Values estimated by a neural network for known or invented materials (not first-principles results)

- BiS2 (space group C2/m, monoclinic), Bi-site Mg: an ML model of the study of a defect (r2SCAN+rVV10, against HSE06's band edges) (remark: further charges may be stable) defect's formation energy in mid-gap, under the growth that favours it 0.71 eV
- W2Ba3O9 (space group R-3c, rhombohedral), O-site F, defect formation energy minimized over growth conditions: ML-r2SCAN with HSE06 band edges (remark: further charges may be stable) formation energy with Fermi level in mid gap 0.02 eV